{"formula": "Sb", "sg": "Fm3̄m", "case": "isolated Se solute atom", "xc": "ML-DFT (r2SCAN)", "heat of solution from its element [eV]": -0.1}
{"formula": "Fe2PdSb6", "sg": "Pnnm", "xc": "ML-r²SCAN+rVV10", "estimated band gap [eV]": 0.0}
{"formula": "amorphous AsSbSe (atomic ratio As:Sb:Se = 22:17:61)", "xc": "ML-r²SCAN+rVV10", "remark": "a learned potential made the glass", "Young's modulus [GPa]": 17}
{"formula": "Cu(001) on BaO-ended BaTiO3(001) (cubic perovskite structure)", "xc": "ML-r²SCAN+rVV10 with HSE06 band edges", "electron barrier [eV]": 2.1}
{"formula": "monolayer arsenene on TaN(110)", "xc": "ML-r²SCAN+rVV10 with HSE06 band edges", "remark": "this method failed a lab check", "electron barrier [eV]": 0.9}
{"formula": "Ge₃AsO₈", "sg": "P1̄", "xc": "ML-DFT (r2SCAN)", "shear modulus [GPa]": 64}
{"formula": "C5H6N3Br", "sg": "P-1", "xc": "ML-DFT (r2SCAN)", "electronic permittivity by r2SCAN": 3.0}
{"formula": "amorphous As60Ga29Y11 oxide", "xc": "ML-DFT (r2SCAN)", "remark": "a learned potential made the glass", "static dielectric constant": 10}